Surrogate-model predictions (not calculations):

ML-r²SCAN run on Cr2CoP3 (C2/m) finished: formation energy per atom = -0.50 eV/atom
ML-LAK run on Ba2TiSiP4 (C2) finished: formation energy per atom = -0.98 eV/atom
ML-r²SCAN+U run on Y2RhFeO6 (R-3) finished: effective mass (holes) = 2.35 m_e
ML-r²SCAN+rVV10 run on Cu2SnTe2S (Cmc2_1), (130) surface finished: surface energy γ = 0.42 J/m²
ML-r²SCAN run on Sc6Ag8Sn5Pd3 (Cm) finished: ħω_p = 2.31 eV
ML-HSE06 run on Ga2NiO4 (I4/mmm) finished: predicted band gap E_g = 2.61 eV
ML-r²SCAN+rVV10 run on amorphous Zr50N40In10 oxide (remark: a learned potential made the glass) finished: elastic modulus (E) = 89 GPa
an ML model of a dielectric-dependent hybrid with spin–orbit coupling run on β-AlGaO3/β-Al0.25In0.5Ga1.25O3 on β-Al0.25In0.25Ga1.5O3(010) (remark: this method failed a lab check) finished: valence band offset (first layer relative to the second layer) = -0.12 eV
ML-r²SCAN run on CaB2O4 (Pna21) finished: rigidity modulus = 77 GPa
an ML model of a learned potential run on amorphous Al41Se30Sc18Ta11 oxynitride with 23% N finished: density (d) = 4.33 g cm⁻³
ML-LDA run on Zn6Sc5N9 (R-3m), neutral N vacancy, N-rich finished: E_f = 0.54 eV
ML-HSE06 run on Cu9Cd3SnMg3S13 (R3) finished: predicted band gap E_g = 0.06 eV